Predictions of a model fitted to DFT (not calculations).

With ML-PBEsol, we obtain for Fe3In3O4SbSc9 (space group P-1) a resistivity at 300 K of 117 μΩ cm. Calculations on Ni6Sn5 (space group C2/c) with ML-r²SCAN yield a resistivity at 300 K of 17 μΩ cm. With ML-r²SCAN, we obtain for BaRhSb (space group Pnma) a resistivity at 300 K of 106 μΩ cm. With ML-r²SCAN, we obtain for Ag3HfPd2 (space group P4/mmm) a resistivity at 300 K of 15 μΩ cm. With ML-r²SCAN, we obtain for Hf3Li2N5 (space group R-3m) a resistivity at 300 K of 88 μΩ cm. Calculations on Ca2RuAl4Ge2 (space group I4/mmm) with ML-r²SCAN yield a resistivity at 300 K of 45 μΩ cm. Calculations on WPdSn2 (space group P63/mmc) with ML-PBEsol + SOC yield a resistivity at 300 K of 29 μΩ cm. Calculations on MgSi3Th (space group I4mm) with ML-PBEsol + SOC yield a resistivity at 300 K of 28 μΩ cm. Calculations on MgPt2Si (space group R-3m) with ML-r²SCAN yield a resistivity at 300 K of 13 μΩ cm. With ML-PBEsol + SOC, we obtain for As2BiInPt10 (space group P4/mmm) a resistivity at 300 K of 37 μΩ cm. Calculations on Ag3AlHf3Nb3Y (space group P21/m) with ML-r²SCAN yield a resistivity at 300 K of 62 μΩ cm. With ML-r²SCAN, we obtain for HfRh3 (space group Pm-3m) a resistivity at 300 K of 11 μΩ cm. Calculations on Zr3Sc4Cu8S9 (space group Fmm2) with ML-r²SCAN yield a resistivity at 300 K of 67 μΩ cm. With ML-r²SCAN, we obtain for CaAl2 (space group Fd-3m) a resistivity at 300 K of 11 μΩ cm. Calculations on B6Mg2Ta (space group P-43n) with ML-PBEsol yield a resistivity at 300 K of 12 μΩ cm. With ML-r²SCAN, we obtain for La2Al17 (space group R-3m) a resistivity at 300 K of 18 μΩ cm.